Estimates only: a machine-learned model predicted what each named method would give, and no value below is a calculation or measurement. Some random noise has been added.

The estimated r2SCAN+rVV10 work of separation for the Bi(0001)/HfSi2(111) (C49 structure) interface after the addition of a sheet density of 9.6e14 H atoms per cm² (remark: this method has passed no lab check, and failed one on pairs that react) is about 0.7 J/m².
The table lists the estimated r2SCAN+rVV10 interfacial work of separation for TiAl(101) in contact with orthorhombic perovskite-type CaZrO3(001) across an interface containing B at a dose of 1.3e15 cm^-2 (remark: this method failed a lab check: a work of adhesion's change between two substrates) as 1.9 J/m².
Entry for Ag at an interstitial site and an interstitial W atom on neighbouring sites in C: estimated HSE06 neutral binding energy (referenced to the two isolated neutral defects, positive if pairing is favoured) = 4.40 eV.
We consider the Pd(111)/ZrO2(111) (baddeleyite structure) boundary decorated with 5.1 atoms/nm² of H (remark: not checked against measurements), for which the estimated r2SCAN relaxed work of separation (cost per unit area of detaching the film, with the impurity on the more favourable face) is 0.44 J/m2.
Question: For the Mg3BeV cluster in germanium (remark: all defects neutral), what is the overall binding energy in estimated HSE06? Answer: about 3.7 eV.
Estimated HSE06 | Cl at a site normally held by O adjacent to a single Mo atom replacing Al in θ-Al2O3 | binding energy (drop in energy from two distant neutral defects to one neutral pair) | about 0.7 eV
Our estimated r2SCAN estimate of the relaxed separation work (lower of the values for leaving the impurity on the film or on the substrate) for the Pt(001)/HfO2(101) (tetragonal zirconia structure) junction incorporating Ti at 0.20 monolayer coverage (remark: not checked against measurements) is 1.31 J/m².
Going by estimated HSE06, the pair stabilization energy (energy saved by combining two neutral defects into a neutral complex) for the nearest-neighbour configuration of the Bi-on-Sb substitution and a vacancy on the Sb sublattice in GaSb (F-43m) should be 0.8 eV.
Evaluating the interfacial work of separation for a layer of W(110) on a substrate of β-YF3-type YF3(001) with F at 1 monolayer coverage sandwiched between them (remark: not checked against measurements) with estimated r2SCAN gives 0.24 J/m².
With estimated r2SCAN, the segregation energy per atom (most stable interface position minus a position inside the semiconductor) for the Ni interstitial at the interface that Si(111) forms with CuAl (remark: an idealized interface) is -1.53 eV.
The table lists the estimated r2SCAN segregation energy (energy change on moving the dopant from inside the semiconductor to its most stable interface site) for TiPt3 on Si(001) with substitutional N on the Si site at the interface (remark: an idealized interface) as -1.81 eV.
The estimated HSE06 result for the pairing energy (isolated neutral defects minus neutral pair, positive if bound) of a complex of Mn on a host lattice site and Cl on the Si sublattice at nearest-neighbour separation in silicon is about 1.85 eV.
For a system consisting of C substituting for P paired with Mn at a site normally held by Ga at nearest-neighbour distance in zinc-blende GaP, the estimated HSE06 binding energy (drop in energy from two distant neutral defects to one neutral pair) is 0.2 eV.
We report the estimated HSE06 complex binding energy (sum of the two neutral formation energies minus that of the neutral pair) for silicon containing Be substituting for Si and a vacant lattice site as nearest neighbours as about 1.83 eV.
